Na₄In₂AsPS₈ (I-42d)
functional: ML-r2SCAN meta-GGA
estimated lowest direct bandgap: 2.27 eV

ZrO₂ (P-3m1), iron on the zirconium site
functional: ML-r2SCAN+rVV10, against HSE06's band edges
depth of the defect's deepest level from the nearer band edge: 1.84 eV